Estimates for ideal, clean interfaces

* MAX-phase Ti2AlN(10-10)/tetragonal Ti2N(110) stack: ML-predicted r2SCAN+rVV10 work of separation 3.1 J m⁻²
* trigonal Se(10-10)/cubic CeO2(110) stack: ML-predicted r2SCAN+rVV10 work of separation 0.4 J m⁻²
* β-Ta2N(10-10)/cubic BeSe(100) stack: ML-predicted r2SCAN+rVV10 (remark: this method failed a lab check: work of separation) work of separation 2.7 J m⁻²
* P63/mmc Zn(0001) on Cmcm LaRh(010): ML-predicted r2SCAN+rVV10 work of separation 1.8 J m⁻²
* orthorhombic Ta5B6(010)/rhombohedral BaSnF6(11-20) stack: ML-predicted r2SCAN+rVV10 (remark: this method failed a lab check: work of separation) work of separation 0.5 J m⁻²
* α-W(110)/tetragonal KAgO(110) stack: ML-predicted r2SCAN+rVV10 (remark: this method failed a lab check: work of separation) work of separation 1.3 J m⁻²
* cubic TiN(100)/tetragonal AgAlSe2(101) stack: ML-predicted r2SCAN+rVV10 (remark: this method failed a lab check: work of separation) work of separation 1 J m⁻²
* orthorhombic CoGe2(110)/antiperovskite Ti3AlC(110) stack: ML-predicted r2SCAN+rVV10 work of separation 4.7 J m⁻²
* orthorhombic PtGeSe(010)/trigonal Te(10-10) stack: ML-predicted r2SCAN+rVV10 work of separation 0.4 J m⁻²
* Zr(0001) on OsO2(101) (rutile structure): ML-predicted r2SCAN+rVV10 (remark: this method has passed no lab check, and failed one on pairs that react) work of separation 5.5 J m⁻²
* trigonal Ni2In3(01-11)/Td-WTe2(001) stack: ML-predicted r2SCAN+rVV10 work of separation 0.8 J m⁻²
* R-3m RbSmO2(0001) on P-31m CdAs2O6(10-11): ML-predicted r2SCAN+rVV10 work of separation 0.7 J m⁻²
* orthorhombic FeP2(001)/rhombohedral CaMgC2O6(10-11) stack: ML-predicted r2SCAN+rVV10 work of separation 0.8 J m⁻²
* trigonal Ti3O(10-10)/orthorhombic Cs2P3(001) stack: ML-predicted r2SCAN+rVV10 (remark: this method failed a lab check: work of separation) work of separation 0.3 J m⁻²
* cubic HfN(100)/hexagonal Zr(10-10) stack: ML-predicted r2SCAN+rVV10 work of separation 2.9 J m⁻²
* cubic SrPd2(100)/cubic AgBr(100) stack: ML-predicted r2SCAN+rVV10 (remark: this method failed a lab check: work of separation) work of separation 1.7 J m⁻²
* cubic Rb2SnCl6(110)/cubic HfO2(110) stack: ML-predicted r2SCAN+rVV10 work of separation 0.4 J m⁻²
* hexagonal NbAu2(10-10)/PbFCl-type BaHBr(001) stack: ML-predicted r2SCAN+rVV10 (remark: this method failed a lab check: work of separation) work of separation 1 J m⁻²
* Pt(001) on TiO2(101) (anatase structure): ML-predicted r2SCAN+rVV10 (remark: this method failed a lab check: a work of adhesion's change between two substrates) work of separation 0.9 J m⁻²
* monoclinic Cu2GeS3(010)/cubic ScNiBi(110) stack: ML-predicted r2SCAN+rVV10 work of separation 1.7 J m⁻²
* P4/mmm TiAlN2(001) [rock salt (100)] on C2/m NbAs2(20-1): ML-predicted r2SCAN+rVV10 work of separation 1.9 J m⁻²
* TiSi2(010) (Cmcm)/rhombohedral RbNdO2(10-14) stack: ML-predicted r2SCAN+rVV10 (remark: this method failed a lab check: work of separation) work of separation 1.1 J m⁻²
* perovskite Ti3AlN(110)/NaCl-type NdS(100) stack: ML-predicted r2SCAN+rVV10 work of separation 2.4 J m⁻²
* C40 TaGe2(10-11)/CsCl-type ThTe(111) stack: ML-predicted r2SCAN+rVV10 work of separation 2.9 J m⁻²